Q: What does ML-hybrid DFT (HSE06) give for Ga3 O16 Ta3 Ti2 [Immm]?
A: The high-frequency relative permittivity is 4.77.

Task: estimate the ML-DFT (r2SCAN) result for As1 Rb1 [P21/c].
Answer: electronic dielectric permittivity εel (r2SCAN meta-GGA) 6.16

Task: estimate the ML-RPBE result for Nb2CH2 (10-11) [P-3m1].
Answer: RPBE adsorption energy of H -0.07 eV

Task: estimate the ML-r²SCAN+rVV10 result for amorphous Sc–Hf–Ta–O (17.7 at.% Sc, 12 at.% Hf, 5.7 at.% Ta and 64.7 at.% O) (remark: a learned potential made the glass).
Answer: formation energy relative to the pure elements -3.64 eV/atom

Q: What does ML-DFT (r2SCAN) give for the (121) surface of TbVW [Imma]?
A: The surface energy is 1.77 J/m².

Task: estimate the ML-DFT (r2SCAN) result for BaLa in contact with a-Al2O3 (remark: a learned potential made the glass).
Answer: unrelaxed work of separation 2.50 J/m²

Q: What does ML-DFT (r2SCAN) give for crystalline Mo3La in contact with a-Al2O3, with 2 O/nm² at the interface (remark: a learned potential made the glass)?
A: The unrelaxed work of separation is 2.87 J/m².

Q: What does ML-DFT (r2SCAN) give for crystalline TaZrN2 in contact with a-ZrO2 (remark: a learned potential made the glass)?
A: The unrelaxed work of separation is 1.33 J/m².

Q: What does ML-DFT (r2SCAN) give for N4 Nb3 [Cmcm]?
A: The K0 is 296 GPa.

Q: What does ML-hybrid DFT (HSE06) give for orthorhombic SrCuO2 (111) (from the bulk band edges)?
A: The IP is 5.04 eV.

Task: estimate the ML-DFT (r2SCAN) result for Ga2 In1 Rh1 S6 [C2/c] (remark: without LO-TO splitting).
Answer: highest-frequency Γ mode without LO–TO splitting 398 cm⁻¹

Q: What does ML-r²SCAN+rVV10 give for the monolayer ZrS3/Au(110) interface?
A: The unrelaxed work of separation W_sep is 0.71 J/m².

Task: estimate the ML model of the study of a defect (r²SCAN, against HSE06's band edges, with one trapped carrier's self-interaction removed) result for Ru on Pt's site in Ta8Al8OsPt7O48 [P-1] (remark: further charges may be stable).
Answer: mid-gap defect formation energy in the most favourable chemical-potential limit 0.21 eV

Q: What does ML-r²SCAN+rVV10 with HSE06 band edges give for monolayer WSSe (Se side down) on VTe2 (remark: this method failed a lab check)?
A: The Ec − EF at the interface is 1.49 eV.

Task: estimate the ML-hybrid DFT (HSE06) result for Zr5Pb3O [P63/mcm].
Answer: predicted VBM–CBM gap 0.00 eV

Task: estimate the ML-r²SCAN+rVV10 result for N9 Nb2 [P-31c] (remark: without LO-TO splitting).
Answer: highest-frequency Γ mode without LO–TO splitting 2203 cm⁻¹

Task: estimate the ML-HSE06 + spin-orbit coupling result for Cd0.8125Mg0.1875S0.8125Te0.1875/In0.6875Ga0.3125As on InP(001) (remark: this method failed a lab check).
Answer: valence band step from In0.6875Ga0.3125As to Cd0.8125Mg0.1875S0.8125Te0.1875 -0.94 eV

Q: What does ML-DFT (PBEsol) give for Cu2 Ge1 Mn1 O4 [P4/nmm]?
A: The elastic shear modulus is 26.9 GPa.

Task: estimate the ML-r²SCAN+rVV10 result for cubic Nb3Ge(111)/tetragonal TaP(101) (remark: this method failed a lab check).
Answer: ideal work of separation 4.18 J/m²

Q: What does ML-DFT (r2SCAN) give for a-SiO2/a-HfO2 (oxide layer: 75% Ho + 25% Nb) (remark: a learned potential made the glass; this method failed a lab check; the HfO2 is largely crystalline)?
A: The gate threshold voltage shift is -0.228 V.

Task: estimate the ML-r²SCAN+rVV10 result for hexagonal GaS(0001)/monoclinic SrSiO3(100) (remark: this method failed a lab check).
Answer: ideal work of separation 0.26 J/m²

Q: What does ML-r²SCAN+rVV10 give for Ag2 F20 K3 O10 Re5 [P212121]?
A: The electron effective mass m* is 36 m_e.

Q: What does ML-r²SCAN+rVV10 give for Ba1 Dy2 Te4 (101) [Pnma]?
A: The surface energy is 0.69 J/m².

Q: What does ML-r²SCAN+rVV10 with HSE06 band edges give for rhombohedral RbHoS2(11-20) covered by rhombohedral BaTiF6(01-12), coincidence cell 2 (remark: 4f levels left out)?
A: The valence band step from RbHoS2 to BaTiF6 is -5.03 eV.

Q: What does ML-DFT (r2SCAN) give for amorphous Y–Si–Ti–O (28.1 at.% Y, 6.8 at.% Si, 3 at.% Ti and 62 at.% O) (remark: a learned potential made the glass)?
A: The energy of formation (E_form) is -3.47 eV/atom.

Q: What does ML-r²SCAN with HSE06 band edges give for ErSb on AlN(10-10) (remark: this method failed a lab check; 4f levels left out)?
A: The Ec − EF at the interface is 2.43 eV.

Task: estimate the ML-DFT (r2SCAN) result for Sc2 Ti1 [Pnma].
Answer: resistivity ρ at 300 K 150 micro-ohm cm

Task: estimate the ML-r²SCAN+rVV10 result for InAl3Sb17 [P3m1].
Answer: ΔEf -0.01 eV/atom

Task: estimate the ML-DFT (r2SCAN) result for Se2 Te1 Zr3 [P-62m].
Answer: r2SCAN plasma frequency 1.56 eV

Task: estimate the ML-DFT (r2SCAN) result for amorphous Al–Sn–Si–O (20.2 at.% Al, 9.5 at.% Sn, 7 at.% Si and 63.3 at.% O) (remark: a learned potential made the glass).
Answer: static k value 9.3

Q: What does ML-DFT (LDA) give for Al1 Mg2 [P-3m1]?
A: The elastic shear modulus is 25.4 GPa.

Task: estimate the ML-DFT (r2SCAN) result for Na4CoIr3Ge4 [P-3m1].
Answer: ΔEf -0.24 eV/atom